Machine-learning estimates, not calculations

When the +1 state of Al on interstitial sites in ZnS (space group F-43m) (zinc-blende) is calculated with ML-predicted r2SCAN, the migration energy is 1.05 eV. When interstitial Bi diffusion in Si (space group Fd-3m) (diamond-cubic, charge -1) is calculated with surrogate r2SCAN, the migration enthalpy is 1.15 eV. When the +6 state of interstitial W atoms in rhombohedral YOF is calculated with estimated HSE06, the migration barrier is 2.76 eV. We ran ML-estimated r2SCAN on interstitial I atoms [+1] in Ga2O3 (space group C2/m) (β-phase) and found that its hopping barrier for long-range diffusion is 0.3 eV.